Estimates, from a fitted model

# ML-estimated a-axis length [Å]; ML-estimated volume per atom [Å³]; ML-estimated modulus of compression [GPa]; ML-estimated heat conductivity [W/(m K)]
Li-Ce-Sn-Ir compound Li0.6Ce0.4Sn4Ir (No. 140) | 8.1 22 90 4.57
Cu2ZnGe0.68Si0.32Se4 (I-42m) | 5.62 22 69 2.22
Zn0.6Sr0.4O (Fm-3m) | 4.42 12.9 120 3.35
Y-Sn compound YSn (No. 221) | 4.19 27 67 22.9
Na0.8Ag0.2F (Fm-3m) | 5.62 13.3 51 2.65
CsAgSe (cesium silver selenide) (No. 129) | 4.79 31 23 0.56
CaFeCrO4 (calcium iron chromium oxide) (No. 227) | 8.5 11.3 150 5.3
KNi2SeS (No. 139) | 3.91 19.3 41 2.85